Rough figures, taken from calculations and perturbed at random

ordered Hf$_{0.5}$Zr$_{0.5}$O$_2$ (space group #7), defect pair of a substitutional Ta impurity at the Hf site and the O vacancy, modeled as an ordered alloy | approximate HSE | binding energy (> 0 is attractive) for Fermi level at the host's own trapped hole's level 0.09 eV
monoclinic HfO2 (space group P21/c), S on O's site next to W on Hf's site | approximate HSE (remark: a level of S_O–W_Hf may be missing) | binding energy (> 0 is attractive) for $\mathrm{S_{O}}$[0] + $\mathrm{W_{Hf}}$[−] → ($\mathrm{S_{O}}$-$\mathrm{W_{Hf}}$)[−] 1.05 eV
wurtzite gallium(III) nitride (space group #186), defect pair of a substitutional Mn impurity at the Ga site and a substitutional Sc impurity at the Ga site | approximate HSE | binding energy (> 0 is attractive) for $\mathrm{Mn_{Ga}}$[+] + $\mathrm{Sc_{Ga}}$[0] → ($\mathrm{Mn_{Ga}}$-$\mathrm{Sc_{Ga}}$)[+] 0.71 eV
alpha-aluminum oxide (space group #167), defect pair of a substitutional C impurity at the O site and a Cu interstitial defect | approximate HSE (remark: the host may rearrange around C_O–Cu_i(+3); a level of C_O–Cu_i may be missing) | (+/3+) thermodynamic transition level above the valence band edge 2.16 eV
ZnO (space group P63mc), Na migration by the vacancy mechanism, wurtzite, on Zn's site, paired with a vacancy of Zn, charge -3 | approximate r²SCAN (remark: The guest and the vacancy have formal charges of one sign, so they may repel, and be kept together only by the definition) | migration barrier in the (0 0 1) plane 1.31 eV
diamond-cubic germanium, defect pair of the vacancy and a H interstitial defect | approximate HSE | binding energy (> 0 is attractive) for E$_F$ = E$_v$ + E$_g$/2 1.9 eV
hexagonal lanthana, defect pair of a substitutional Hf impurity at the La site and the O vacancy | approximate HSE | binding energy (> 0 is attractive) for $\mathrm{Hf_{La}}$[−] + $\mathrm{V_{O}}$[2−] → ($\mathrm{Hf_{La}}$-$\mathrm{V_{O}}$)[3−] 0.47 eV
diamond cubic Si (space group Fd-3m), As on Si's site next to As on Si's site | approximate HSE | (0/+) thermodynamic transition level below the conduction band edge 0.1 eV